Surrogate-model predictions

Calculations on iron on the aluminum site adjacent to oxygen on the nitrogen site in AlN with ML-HSE06 hybrid DFT (remark: shallow levels aren't counted) yield an E$_c$ − ε(+/0) of 3.26 eV.

With ML-estimated r2SCAN meta-GGA, we obtain for Nb migration by the interstitial mechanism in SiC [F-43m] (3C, charge +1) a migration barrier of 1.77 eV.

Calculations on interstitial Cu next to interstitial H in zinc-blende SiGe [F-43m] (an ordered alloy) with estimated HSE06 hybrid DFT yield a complex binding energy (neutral pair from neutral constituents, isolated defects minus complex) of 1.78 eV.

Calculations on beryllium on the hafnium site adjacent to a vacant zirconium site in ordered Hf$_{0.5}$Zr$_{0.5}$O$_2$ [No. 7] (chemically ordered alloy) with surrogate HSE06 hybrid DFT (remark: shallow levels aren't counted) yield an ε(2-/3-) − E$_v$ of 2 eV.

Calculations on Pd migration by the interstitial mechanism in In2O3 [Ia-3] (bixbyite, charge +3) with ML-predicted r2SCAN meta-GGA yield a migration barrier of 1.13 eV.

With ML-estimated HSE06 hybrid DFT, we obtain for Ge on Ga's site next to a vacancy of Ga in zinc-blende GaSb [F-43m] a complex binding energy (neutral pair from neutral constituents, isolated defects minus complex) of 1.09 eV.

With surrogate r2SCAN meta-GGA, we obtain for nitrogen-vacancy-assisted migration of nitrogen-site germanium in WC-type TaN [No. 187] a migration barrier of 5.27 eV.

Calculations on C on Al's site next to interstitial Cu in alpha-Al2O3 [R-3c] with ML-HSE06 hybrid DFT (remark: shallow levels aren't counted) yield an ε(2-/3-) − E$_v$ of 7.05 eV.